Neural-network predictions for real and hypothetical materials.

compound & space group & system & theory & ionization energy [eV] \\
\hline
Ca5Si8O21 & P212121 & (0 0 1) facet, from the bulk band edges & ML-r²SCAN & 6.8 \\
Ba10Ca3Cd2Si10S35 & C2/c & (0 1 0) facet, from the bulk band edges & ML-HSE & 5.7 \\
Bi2ZnTiO6 (bismuth zinc titanate) & C2/m & (1 1 0) facet, from the bulk band edges & ML-r²SCAN & 5.4 \\
CaNiVO(PO4)2 & Pnma & (1 1 0) facet, from the bulk band edges & ML-HSE & 7.8 \\
Pb2WO5 & P21/c & (1 0 -2) facet, from the bulk band edges & ML-HSE & 6.3 \\
BaSr2Sb2 & P-3m1 & (10-10) facet, from the bulk band edges & ML-HSE & 3.2 \\
CaCe2ZnS5 & I4/mcm & (0 0 1) facet, from the bulk band edges & ML-r²SCAN & 4.6 \\
U2Pu3O10 & C2/m & (1 1 -1) facet, from the bulk band edges & ML-HSE & 4.9 \\
Rb2CrTe3O12 & R-3m & (12-32) facet, from the bulk band edges & ML-HSE & 7.1 \\
C2H7N7O3 & Fdd2 & (1 1 3) facet, from the bulk band edges & ML-HSE & 7.6 \\
CaIn2O4 & Fd-3m & (311) surface, from the bulk band edges & ML-r²SCAN & 5.8 \\
FeVTeO7 & P-42m & (0 0 1) facet, from the bulk band edges & ML-r2SCAN+U & 8.7 \\